Machine-learning estimates for real and hypothetical materials (not calculations)

crystal  symmetry  case  method  remark  result
Zr6AgAu  Pm-3  -  ML-r²SCAN  -  formation energy -0.2 eV/atom
CuKRbP  Pnma, #62  -  ML-r²SCAN  -  predicted band gap 1.3 eV
amorphous Sr61As39 oxide  -  -  ML-r2SCAN+rVV10  a learned potential made the glass  Young's modulus 51 GPa
ZnSnN2  Pna21  carriers: electrons  ML-HSE06 with spin-orbit coupling where it matters, over all directions  -  electron effective mass 0.11 m_e
Cr$_2$Sc$_9$GdCsO$_{20}$  Ama2, #40  -  ML-HSE06  without LO-TO splitting  highest zone-center phonon 785 cm-1
I$\bar{4}$2m Cu$_2$ZnSiTe$_4$(110) grown on P2/c MgWO$_4$(110)  -  -  ML-r2SCAN+rVV10 with HSE06 band edges  -  valence offset (film less substrate) 4.0 eV
Zn$_{0.41}$In$_{0.36}$Hf$_{0.13}$Ta$_{0.1}$O$_{1.46}$ glass  -  -  ML-r²SCAN  a learned potential made the glass  static dielectric constant 17
Ca3AcO3As  Immm  -  ML-PBE0  -  predicted band gap 2.4 eV
CoZn$_4$S$_5$  I$\bar{4}$, #82  -  ML-r2SCAN+rVV10  -  hole mass 1.7 m_e
ScGe on AlN(000-1)  -  -  ML-r²SCAN  -  interface energy 1.8 J/m²
CoLi$_4$N$_2$  P$\bar{1}$, #2  evaluated at temperature T = 300 K  ML-r²SCAN  -  isotopically pure lattice thermal conductivity 5 W/(m K)
Se$_{0.56}$K$_{0.37}$Ge$_{0.07}$ glass  -  -  ML-r2SCAN+rVV10  a learned potential made the glass  Young's modulus 18 GPa
amorphous Al86Hf5La5Ta4 oxide  -  -  ML-r2SCAN with HSE06's shift  a learned potential made the glass; this method failed a lab check  predicted Tauc gap 5.8 eV
Fm$\bar{3}$m LiF(100) with a Pmmn Ag$_3$Sn(100) overlayer, coincidence cell 2  -  -  ML-r2SCAN+rVV10 with HSE06 band edges  this method failed a lab check  electron barrier 5.6 eV
Mo3Ga on amorphous Al2O3  -  -  ML-r²SCAN  a learned potential made the glass; this method failed a lab check  effective work function 4.1 eV
amorphous Sc0.5Ga0.5O0.91N0.39 on GaN  -  -  ML-r2SCAN with hybrid band edges  a learned potential made the glass; this method failed a lab check  electron barrier 0.9 eV
CuMgScS3  P21/m  -  ML-r²SCAN  without LO-TO splitting  highest zone-center phonon 357 cm-1
1L SnS$_2$/VN(100)  -  -  ML-r2SCAN+rVV10 with HSE06 band edges  this method failed a lab check  electron barrier 0.1 eV
Pm$\bar{3}$m BaNbO$_3$(111) on P6$_3$/mmc Ti$_3$AlC$_2$(0001)  -  -  ML-r2SCAN+rVV10  this method failed a lab check  work of separation 3.5 J/m²
Pd6SnGa2  P-6  (11-21) surface  ML-r²SCAN  -  adsorption energy of H by r2SCAN -0.6 eV
junction between GaSb$_{0.5}$P$_{0.5}$ and Al$_{0.5625}$Ga$_{0.4375}$As$_{0.625}$P$_{0.375}$ grown on HgSe(001)  -  -  ML-HSE06 + SOC  this method failed a lab check  hole barrier from the first layer into the second 0.4 eV
hafnium aluminum oxynitride glass (Al/(Hf+Al) = 0.38, N/(N+O) = 0.69)  -  -  ML-r²SCAN  a learned potential made the glass  static dielectric constant 20
Co$_3$NbMg$_2$  Cmmm, #65  -  ML-r²SCAN  -  bulk modulus 107 GPa
MnNaKBr$_4$  P2$_1$/m, #11  -  ML-r2SCAN+U  -  formation energy -1.6 eV/atom